Learned estimates of DFT results for materials that may not exist

[ML-r²SCAN+rVV10] a-Nb0.71Al0.29O2.21 (remark: a learned potential made the glass): formation energy E_f = -2.92 eV/atom
[ML-r²SCAN+rVV10] a-Ni0.49C0.39H0.12 (2.204 g/cm3) (remark: a learned potential made the glass): formation energy E_f = 0.38 eV/atom
[ML-r²SCAN+rVV10] amorphous Zr74Ta26 oxide (remark: a learned potential made the glass): formation energy E_f = -3.49 eV/atom
[ML-r²SCAN+rVV10] Si0.85Ta0.12P0.03Ox glass (remark: a learned potential made the glass): formation energy E_f = -2.96 eV/atom
[ML-r²SCAN+rVV10] amorphous Al33N36H20Si11 at 2.786 g/cm³ (remark: a learned potential made the glass): formation energy E_f = -1.18 eV/atom
[ML-r²SCAN+rVV10] a-Zn0.76Ti0.24O1.24 (remark: a learned potential made the glass): formation energy E_f = -2.10 eV/atom
[ML-r²SCAN+rVV10] a-Te0.44Se0.44Ge0.12 (remark: a learned potential made the glass): formation energy E_f = 0.00 eV/atom
[ML-r2SCAN] Fe0.58B0.17C0.15Co0.1 amorphous alloy (remark: a learned potential made the glass): formation energy E_f = 0.14 eV/atom
[ML-r²SCAN+rVV10] amorphous calcium silicon tungsten oxynitride (Si/(Ca+Si+W) = 0.4, W/(Ca+Si+W) = 0.15, N/(N+O) = 0.39) (remark: a learned potential made the glass): formation energy E_f = -2.33 eV/atom
[ML-r2SCAN] In0.46P0.29Ni0.25 amorphous alloy (remark: a learned potential made the glass): formation energy E_f = -0.18 eV/atom
[ML-r²SCAN+rVV10] a-S0.33Se0.3Te0.19Sb0.18 (remark: a learned potential made the glass): formation energy E_f = -0.01 eV/atom
[ML-r²SCAN+rVV10] a-La0.62Zr0.21Hf0.17O1.69 (remark: a learned potential made the glass): formation energy E_f = -3.74 eV/atom
[ML-r²SCAN+rVV10] a-Si0.64Te0.27Ge0.09 (remark: a learned potential made the glass): formation energy E_f = 0.14 eV/atom
[ML-r²SCAN+rVV10] a-Al0.31Si0.25Nb0.26Mg0.18O1.79 (remark: a learned potential made the glass): formation energy E_f = -2.99 eV/atom
[ML-r²SCAN+rVV10] a-Al0.53Si0.26Ba0.21O1.53 (remark: a learned potential made the glass): formation energy E_f = -3.22 eV/atom
[ML-r²SCAN+rVV10] amorphous silicon niobium oxynitride (Nb/(Si+Nb) = 0.37, N/(N+O) = 0.4) (remark: a learned potential made the glass): formation energy E_f = -2.09 eV/atom
[ML-r²SCAN+rVV10] a-Ga0.48Ge0.33Sb0.14P0.05 (remark: a learned potential made the glass): formation energy E_f = 0.07 eV/atom
[ML-r²SCAN+rVV10] amorphous Sn87Ga10Zn3 oxide (remark: a learned potential made the glass): formation energy E_f = -1.75 eV/atom
[ML-r2SCAN] La0.87Fe0.1Ni0.03 amorphous alloy (remark: a learned potential made the glass): formation energy E_f = 0.05 eV/atom
[ML-r²SCAN+rVV10] amorphous P77C18N5 at 1.539 g/cm³ (remark: a learned potential made the glass): formation energy E_f = 0.29 eV/atom
[ML-r²SCAN+rVV10] amorphous silicon aluminum strontium oxynitride (Al/(Si+Al+Sr) = 0.34, Sr/(Si+Al+Sr) = 0.12, N/(N+O) = 0.3) (remark: a learned potential made the glass): formation energy E_f = -2.49 eV/atom
[ML-r²SCAN+rVV10] amorphous Ta41Hf38Mo21 oxide (remark: a learned potential made the glass): formation energy E_f = -3.10 eV/atom
[ML-r2SCAN] Ni0.78Mo0.11B0.11 amorphous alloy (remark: a learned potential made the glass): formation energy E_f = 0.04 eV/atom
[ML-r²SCAN+rVV10] amorphous B43Si20N24H13 at 2.310 g/cm³ (remark: a learned potential made the glass): formation energy E_f = -0.31 eV/atom
[ML-r2SCAN] a-Fe0.37B0.36Zr0.17P0.1 (remark: a learned potential made the glass): formation energy E_f = -0.29 eV/atom
[ML-r²SCAN+rVV10] amorphous Al94Si6 oxynitride with 37% N (remark: a learned potential made the glass): formation energy E_f = -2.46 eV/atom
[ML-r²SCAN+rVV10] a-Bi0.74N0.21Co0.05 (2.216 g/cm3) (remark: a learned potential made the glass): formation energy E_f = 0.13 eV/atom
[ML-r²SCAN+rVV10] a-Ge0.49Nb0.3Ca0.21O1.94 (remark: a learned potential made the glass): formation energy E_f = -2.40 eV/atom
[ML-r²SCAN+rVV10] a-Ti0.54Nb0.29B0.17O2.06 (remark: a learned potential made the glass): formation energy E_f = -3.01 eV/atom
[ML-r²SCAN+rVV10] a-Nb0.42Zr0.29Y0.16Sc0.13O2.06 (remark: a learned potential made the glass): formation energy E_f = -3.36 eV/atom
[ML-r²SCAN+rVV10] a-Zr0.42Ge0.27Si0.15Ga0.16O1.92 (remark: a learned potential made the glass): formation energy E_f = -2.76 eV/atom
[ML-r2SCAN] Ni0.62Si0.38 amorphous alloy (remark: a learned potential made the glass): formation energy E_f = -0.41 eV/atom